According to ML-DFT-PBEsol, the (011) surface of SrAg2Ga (Pnma) has a surface energy γ of 0.78 J/m².